1. intermetallic ErCu2Al20 (space group No. 227): ML-DFT-r2SCAN bulk modulus 95 GPa
2. V3Fe3Sn4 (space group P3m1): ML-DFT-r2SCAN predicted band gap 0.0 eV
3. amorphous Si31.6Ti4.6Na2.3O37.5N24: ML-r2SCAN+rVV10 (remark: a learned potential made the glass) formation energy -2.2 eV/atom
4. Al2O3/Y3Nb interface: ML-DFT-r2SCAN (remark: a learned potential made the glass) unrelaxed work of separation 3.9 J/m²